# Neural-network predictions (not first-principles results)

Within ML-r2SCAN+rVV10, a Rh (111) coating on SnO2 (100) (remark: this method failed a lab check) is found to have an adhesion work (no more than twice the surface energy of the metal) of 1.77 J m⁻².

Cu(111) on SrMoO3(110) (cubic perovskite structure) was studied in ML-r2SCAN+rVV10 (remark: this method failed a lab check), where its adhesion work (no more than twice the surface energy of the metal) equals 1.49 J m⁻².

a Tl (0001) coating on LaAlO3 (10−10) was studied in ML-r2SCAN+rVV10 (remark: this method failed a lab check), where its adhesion work (no more than twice the surface energy of the metal) equals 0.498 J m⁻².

Within ML-r2SCAN+rVV10, Ru(0001) on Si-ended Ti3SiC2(0001) (312 MAX structure) (remark: this method failed a lab check) is found to have an adhesion work (no more than twice the surface energy of the metal) of 4.80 J m⁻².

a Ta (110) coating on TaB (111) was studied in ML-r2SCAN+rVV10 (remark: this method failed a lab check), where its adhesion work (no more than twice the surface energy of the metal) equals 5.2 J m⁻².

Within ML-r2SCAN+rVV10, a CoAl (110) coating on Mo2N (001) (remark: this method failed a lab check) is found to have an adhesion work (no more than twice the surface energy of the metal) of 3.41 J m⁻².

Within ML-r2SCAN+rVV10, a Sn (100) coating on SnO2 (110) (remark: this method failed a lab check) is found to have an adhesion work (no more than twice the surface energy of the metal) of 1.17 J m⁻².

a Tl (0001) coating on Pd2Si (10−11) was studied in ML-r2SCAN+rVV10 (remark: this method failed a lab check), where its adhesion work (no more than twice the surface energy of the metal) equals 0.93 J m⁻².